Estimates, from a fitted model

For each compound: ML-estimated highest phonon frequency [cm⁻¹]; ML-estimated thermal conductivity [W m⁻¹ K⁻¹]; ML-estimated shear modulus [GPa]; ML-estimated formation enthalpy [eV/atom]
Na2PtN2, 806, 6.0, 37.0, -0.14
KAg(SrN)2, 579, 1.67, 22.1, -0.48
Fe0.5Mn0.5, 255, 28.2, 83, -0.03
palladium(IV) chloride (Fdd2), 427, 2.98, 7.9, -0.40
TiScSi, 347, 15.4, 59, -0.76
Ba4BiO9, 688, 1.20, 31.1, -2.09
Li0.9Pb0.1O2, 984, 2.30, 30.3, -1.09
Gd3CBr3, 378, 1.32, 21.3, -1.57
SrTaNbO2, 536, 20.7, 95, -2.19
KSi2As2, 502, 4.53, 19.8, -0.39
silicon tetrahydride, 2453, 6.9, 3.09, 0.03
NaCr0.8Al0.2Si2O6, 1069, 3.96, 73, -2.87
AlPbO3, 683, 4.85, 80, -2.25
CrI3O9, 848, 1.78, 25.0, -0.66
Mg0.6Zn0.4Se, 315, 3.78, 20.1, -1.24
ScGa3Tm4O12 (R32), 735, 3.67, 77, -3.34
Na3Ho3Hf2Be3F26, 803, 1.61, 28.0, -3.87
La2NiO6Pb, 619, 2.09, 55, -2.49
VAg(SbSe3)2, 293, 0.52, 13.1, -0.36
Ag0.01Tl1.99Cr2O7 (P-1), 894, 2.87, 22.6, -1.57
O2Se2Zn, 639, 2.01, 22.2, -0.87
BaRu2O6, 645, 5.7, 35.0, -1.56
Ba2SnC2, 1067, 2.45, 20.5, -0.26
RbAgTe0.4S0.6, 214, 0.62, 14.2, -0.77
Pr3Co5O12, 689, 4.87, 71, -2.26
Ba4P6O19, 1198, 1.93, 27.1, -2.96
Mo1.65W0.35Se4 (P63/mmc), 357, 24.9, 35.2, -0.77
K4Hf3S14, 471, 1.78, 16.0, -1.30
Na2LaInS4, 309, 1.35, 22.6, -1.55
TiSi4Nb3, 471, 19.8, 119, -0.72
NbCo2As2, 348, 9.0, 71, -0.45
CsFeN, 756, 4.23, 15.2, -0.26